Estimated by a model fitted to DFT

Within ML-HSE06, N on O's site next to interstitial O in Hf0.5Zr0.5O2 in hafnia's polar orthorhombic form, with Hf and Zr in alternate (001) planes is found to have an association energy for N_O(+2) + O_i(0) → N_O–O_i(+2) of 2.3 eV.

Ga-site Fe neighboring a vanadium interstitial defect in β-gallium sesquioxide was studied in ML-HSE, where its E_bind (positive if bound) for Fe_Ga (q = 0) + vanadium_i (q = +2) -> (Fe_Ga-vanadium_i) (q = +2) equals 0.24 eV.